Learned estimates of DFT results for known or invented materials:

When calcium actinium zirconium telluride (CaAc₂ZrTe₆) [No. 14] is calculated with ML-r²SCAN+rVV10, the predicted Eg^dir is 1.12 eV. When C₁₄H₁₁AmN₂O₁₁ [No. 2] is calculated with ML-r²SCAN+rVV10, the predicted Eg^dir is 0.66 eV. When C35H30BrFN4S4 [P1] is calculated with ML-r²SCAN+rVV10, the predicted Eg^dir is 2.32 eV. We ran ML-r²SCAN+rVV10 on fluorosulfonyl azide (N₃SO₂F) [No. 19] and found that its predicted Eg^dir is 4.84 eV. We ran ML-r²SCAN+rVV10 on C₄H₆ClLiN₂ [No. 29] and found that its predicted Eg^dir is 5.32 eV. We ran ML-HSE06+D3 on W13Mo12Se24O26 [P-6] and found that its predicted Eg^dir is 1.36 eV. We ran ML-HSE06 on Ba2MnGe2Bi4S11 [P-6c2] and found that its predicted Eg^dir is 2.05 eV. We ran ML-HSE06 on potassium metaphosphate (KPO₃) [No. 148] and found that its predicted Eg^dir is 7.23 eV. We ran ML-r²SCAN+U on nickel oxide (Ni₃O₄) [No. 74] and found that its predicted Eg^dir is 0.94 eV. When potassium tungsten oxide (K₄WO₅) [No. 87] is calculated with ML-r2SCAN, the predicted Eg^dir is 3.83 eV. We ran ML-r2SCAN on zinc hafnium molybdenum nitride (Zn₂Hf₂Mo₃N₈) [No. 63] and found that its predicted Eg^dir is 0.79 eV. When Fe2Ag6Sb4Mo9S20 [I-42m] is calculated with ML-HSE06, the predicted Eg^dir is 1.20 eV. We ran ML-r²SCANh on Ga3InP4 [I-42m] and found that its predicted Eg^dir is 2.27 eV. When francium gold bromide (Fr₃Au₂Br) [No. 139] is calculated with ML-HSE06, the predicted Eg^dir is 2.56 eV. We ran ML-HSE06 on Th₅La₅Sr₂S₁₈I₃ [No. 129] and found that its predicted Eg^dir is 2.37 eV. We ran ML-r²SCAN+rVV10 on silver cadmium aluminum sulfide (AgCd₂AlS₄) [No. 121] and found that its predicted Eg^dir is 1.90 eV.